# Output of a DFT surrogate (not calculations)

- amorphous indium-selenium (8 at.% In and 92 at.% Se): ML-r2SCAN (remark: a learned potential made the glass) dielectric constant κ (static) 11
- a-Si22.4Ba11.9Zr3O62.7: ML-r2SCAN (remark: a learned potential made the glass) dielectric constant κ (static) 9